Estimates, from a fitted model

For each compound: ML-estimated work function [electron volts]; ML-estimated Vickers hardness [GPa]; ML-estimated thermal conductivity [W m⁻¹ K⁻¹]
GaSi 4.45 5.5 10
FeMgSF (P4/nmm, tetragonal) 4.18 3.5 3.6
Sn0.7Pt0.3 4.49 4.3 30
OInSN 4.80 3.1 3.5
Si2Sn3SeS6 5.09 1.4 0.9
HfPOsPdAu 4.60 6.3 5.9